Estimates from a network trained on simulations (not calculations):

We ran ML-r²SCAN on GdGa3O3 (Pc) and found that its E_form is -2.07 eV atom⁻¹.
We ran ML-r²SCAN on Sn4HoO(BO3)3 (Pmm2) and found that its electronic dielectric constant is 4.14.
When the junction between Ga0.1875In0.8125As and In0.5625Al0.4375As0.75Sb0.25, pseudomorphic on GaSb(001) is calculated with ML-HSE06 with spin–orbit coupling (remark: this method failed a lab check), the conduction-band offset (In0.5625Al0.4375As0.75Sb0.25 minus In0.8125Ga0.1875As) is 0.60 eV.
When Mn3Fr2F8(0001) surface (R-3m) is calculated with ML-r2SCAN+U, the E_vac − E_VBM is 3.32 eV.